These calculated values have been blurred a little, so none is exact

With approximate DFT-HSE06, we obtain for the Mg–C complex (Mg<sub>Ga</sub>–C<sub>O</sub>) in beta-gallium oxide (No. 12) a transition level above valence band (0/-1) of 3.63 eV.
With approximate DFT-HSE06, we obtain for the Si–Sc complex (Si<sub>Hf</sub>–Sc<sub>Hf</sub>) in monoclinic hafnium oxide (remark: the host may rearrange around Sc_Hf–Si_Hf(+1)) a transition level above valence band (+2/+1) of 0.39 eV.
Calculations on a H interstitial defect (H<sub>i</sub>) in zinc-blende indium phosphide with approximate DFT-HSE06 yield a transition level above valence band (+1/-1) of 1.52 eV.
With approximate DFT-HSE06, we obtain for the vacancy–La complex (V<sub>O</sub>–La<sub>Hf</sub>) in HZO (No. 7) (atomically ordered alloy) a transition level above valence band (+2/+1) of 0.14 eV.
With approximate DFT-HSE06, we obtain for the Y–Al complex (Y<sub>Zr</sub>–Al<sub>Zr</sub>) in monoclinic zirconia (remark: the host may rearrange around Al_Zr–Y_Zr(0)) a transition level above valence band (0/-2) of 1.66 eV.
Calculations on the vacancy–F complex (V<sub>O</sub>–F<sub>O</sub>) in α-quartz silica with approximate DFT-HSE06 (remark: F_O–v_O(+3) may not be converged) yield a transition level above valence band (+3/+1) of 1.82 eV.
With approximate DFT-HSE06, we obtain for As on Si's site next to Cl on C's site in 4H-SiC (P63mc) a transition level above valence band (+3/+2) of 0.94 eV.
Calculations on the Sn–Sn complex (Sn<sub>Zn</sub>–Sn<sub>Zn</sub>) in wurtzite zinc oxide (No. 186) with approximate DFT-HSE06 (remark: Sn_Zn–Sn_Zn(+4) may not be converged) yield a transition level above valence band (+4/+2) of 1.61 eV.
With approximate DFT-HSE06, we obtain for interstitial F next to interstitial O in zinc-blende SiGe (F-43m) (an ordered alloy) a transition level above valence band (+1/-1) of 0.13 eV.
With approximate DFT-HSE06, we obtain for the Ca–Ca complex (Ca<sub>La</sub>–Ca<sub>La</sub>) in rhombohedral lanthanum aluminate a transition level above valence band (0/-1) of 0.29 eV.
Calculations on the Zr–Hf complex (Zr<sub>Al</sub>–Hf<sub>Al</sub>) in 2H-aluminum nitride with approximate DFT-HSE06 yield a transition level above valence band (+1/0) of 3.74 eV.
With approximate DFT-HSE06, we obtain for a fluorine divacancy (V<sub>F</sub>–V<sub>F</sub>) in calcium fluoride (No. 225) a transition level above valence band (+1/0) of 7.57 eV.